formula; space group; case; functional; remark; result
Rb₂Pt(GeO₃)₂; C2/m; -; ML-r²SCAN; -; distance to the next conduction band 1.80 eV
Sr₃IrZn₂ intermetallic; Pnma; -; ML-r²SCAN; -; permittivity at 633 nm (ε2) 12.1
ScP₂ (scandium phosphide); Pnma; (100) slab; ML-r²SCAN; -; tensile surface stress averaged over directions 0.14 N/m
Y₃PdAu₅ intermetallic; P6̄2m; -; ML-r²SCAN; -; Poisson ratio 0.368
Hf₇TiFe₈Bi₈Pb₈O₄₈; R3; -; ML-r²SCAN+U; -; hydrostatic bulk modulus 101 GPa
MgMn₂Se₃ (magnesium manganese selenide); P6₃/mcm; -; ML-HSE; -; estimated band gap with spin-orbit coupling 2.28 eV
AlSi₂C₄P; I4̄2m; -; ML-r²SCAN; -; Young's modulus 437 GPa
Rh₅Ir₆Cu intermetallic; Immm; -; ML-r²SCAN; -; daylight through a 10 nm film 9.9 %
Pd₂ZnNi₆ intermetallic; C2/m; -; ML-r²SCAN; -; least unscreened plasma energy over polarisations 4.77 eV
CaGe(AlO3)2; R-3; -; ML-r²SCAN; -; birefringence 0.095
Fr₂KSb (francium potassium antimonide); P2₁; tellurium at the antimony position (Te(Sb)), Δμ at the growth limit of lowest defect ΔH_f; ML-r²SCAN+rVV10 with HSE06 band edges; further charges may be stable; formation energy with Fermi level at valence band top (charge -1) 2.15 eV
Ag₃ZnCr₈ intermetallic; C2/m; -; ML-r²SCAN+rVV10; -; density 7.73 g/cm³